Surrogate-model predictions for materials that may not exist (not first-principles results):

Formula & Symmetry & Case & Method & Result \\
\hline
Ca$_2$HfSe$_4$ & Pbam, #55 & - & ML-r²SCAN+rVV10 & mean κ$_{lat}$ at 300 K with no phonon–isotope scattering (r2SCAN phonon BTE) 2.0 W/(m·K) \\
Ta$_3$BiB$_4$Br$_6$O$_6$ & C2, #5 & calculated at 300 K & ML-r²SCAN+U & lattice thermal conductivity without isotope scattering 2.8 W/(m·K) \\
Ca$_2$Y$_2$Te$_5$ & P$\bar{3}$m1, #164 & calculated at 300 K & ML-DFT (r2SCAN) & lattice thermal conductivity without isotope scattering 3 W/(m·K) \\
TiYCuSe3 & Cmcm & at 300 K & ML-r²SCAN+rVV10 & lattice thermal conductivity without isotope scattering 2.6 W/(m·K) \\
Ho3CuTiS7 & P63 & at 300 K & ML-DFT (r2SCAN) & lattice thermal conductivity without isotope scattering 1.5 W/(m·K) \\
MgCd$_2$ZnO$_4$ & R$\bar{3}$m, #166 & - & ML-DFT (r2SCAN) & mean κ$_{lat}$ at 300 K with no phonon–isotope scattering (r2SCAN phonon BTE) 5 W/(m·K) \\
Tl3Ga7O12 & P63/mmc & at 300 K & ML-DFT (r2SCAN) & lattice thermal conductivity without isotope scattering 1.6 W/(m·K) \\
Cd$_2$Ru$_3$O$_8$ & C2/m, #12 & calculated at 300 K & ML-DFT (r2SCAN) & lattice thermal conductivity without isotope scattering 8 W/(m·K) \\
BiGa$_2$SbO$_8$ & Cmmm, #65 & calculated at 300 K & ML-DFT (r2SCAN) & lattice thermal conductivity without isotope scattering 18 W/(m·K) \\
Ni2CoMoO6 & R3 & - & ML-DFT (r2SCAN) & mean κ$_{lat}$ at 300 K with no phonon–isotope scattering (r2SCAN phonon BTE) 8 W/(m·K) \\
YSbS$_4$ & C2/m, #12 & calculated at 300 K & ML-DFT (r2SCAN) & lattice thermal conductivity without isotope scattering 5 W/(m·K) \\
Li$_3$OCl & P6$_3$/mmc, #194 & temperature: 300 & ML-r²SCAN+rVV10 & mean κ$_{lat}$ at 300 K with no phonon–isotope scattering (r2SCAN phonon BTE) 5 W/(m·K) \\
ZnCdGe$_2$Sb$_4$ & I$\bar{4}$, #82 & - & ML-DFT (r2SCAN) & mean κ$_{lat}$ at 300 K with no phonon–isotope scattering (r2SCAN phonon BTE) 9 W/(m·K) \\
NaCaP$_3$O$_9$ & P$\bar{1}$, #2 & - & ML-DFT (r2SCAN) & mean κ$_{lat}$ at 300 K with no phonon–isotope scattering (r2SCAN phonon BTE) 1.7 W/(m·K) \\
Ga9Al3O17 & R3m & at 300 K & ML-DFT (r2SCAN) & lattice thermal conductivity without isotope scattering 6 W/(m·K) \\
YSe2 & Pnma & at 300 K & ML-DFT (r2SCAN) & lattice thermal conductivity without isotope scattering 2.1 W/(m·K) \\
Zn2Ga2P4O15 & P21 & at 300 K & ML-r²SCAN+U & lattice thermal conductivity without isotope scattering 2.5 W/(m·K) \\
NaRa2IO6 & I4/m & temperature: 300 & ML-DFT (r2SCAN) & mean κ$_{lat}$ at 300 K with no phonon–isotope scattering (r2SCAN phonon BTE) 1.5 W/(m·K) \\
Ag$_3$InGa$_2$Se$_6$ & I$\bar{4}$, #82 & - & ML-r²SCAN+rVV10 & mean κ$_{lat}$ at 300 K with no phonon–isotope scattering (r2SCAN phonon BTE) 0.5 W/(m·K) \\
Mg$_2$(SO$_4$)S & P$\bar{1}$, #2 & calculated at 300 K & ML-DFT (r2SCAN) & lattice thermal conductivity without isotope scattering 7 W/(m·K) \\
Ca$_2$OBrF & C2/m, #12 & calculated at 300 K & ML-DFT (r2SCAN) & lattice thermal conductivity without isotope scattering 2.9 W/(m·K) \\
Ba$_2$Sr$_7$CaP$_{16}$Pb$_{14}$ & P$\bar{6}$m2, #187 & - & ML-r²SCAN+rVV10 & mean κ$_{lat}$ at 300 K with no phonon–isotope scattering (r2SCAN phonon BTE) 1.2 W/(m·K) \\
HoBiO$_3$ & R3c, #161 & temperature: 300 & ML-DFT (r2SCAN) & mean κ$_{lat}$ at 300 K with no phonon–isotope scattering (r2SCAN phonon BTE) 3 W/(m·K) \\
ZnTa2O6 & C2/m & at 300 K & ML-DFT (r2SCAN) & lattice thermal conductivity without isotope scattering 3.2 W/(m·K) \\
PmGeO$_3$Br & C2/m, #12 & - & ML-DFT (r2SCAN) & mean κ$_{lat}$ at 300 K with no phonon–isotope scattering (r2SCAN phonon BTE) 2.2 W/(m·K) \\
ordered Zr$_{0.75}$Ti$_{0.25}$O$_2$ & P$\bar{3}$m1, #164 & calculated at 300 K & ML-r²SCAN+rVV10 & lattice thermal conductivity without isotope scattering 4 W/(m·K) \\
Ca$_3$TiO$_6$ & R$\bar{3}$, #148 & calculated at 300 K & ML-DFT (r2SCAN) & lattice thermal conductivity without isotope scattering 7 W/(m·K) \\
TiSbCO$_5$ & C2/m, #12 & calculated at 300 K & ML-r²SCAN+U & lattice thermal conductivity without isotope scattering 3.1 W/(m·K) \\
Sr$_{23}$Hf$_4$SnO$_{32}$ & Cmmm, #65 & calculated at 300 K & ML-DFT (r2SCAN) & lattice thermal conductivity without isotope scattering 2.9 W/(m·K) \\
Mn$_2$P$_2$Se$_6$ & C2/m, #12 & calculated at 300 K & ML-r²SCAN+rVV10 & lattice thermal conductivity without isotope scattering 3 W/(m·K) \\
Mn$_2$MgSnTeSe$_3$ & P$\bar{1}$, #2 & - & ML-DFT (r2SCAN) & mean κ$_{lat}$ at 300 K with no phonon–isotope scattering (r2SCAN phonon BTE) 0.8 W/(m·K) \\
Rb$_3$TaSe$_4$ & Pnma, #62 & - & ML-r²SCAN+rVV10 & mean κ$_{lat}$ at 300 K with no phonon–isotope scattering (r2SCAN phonon BTE) 0.29 W/(m·K) \\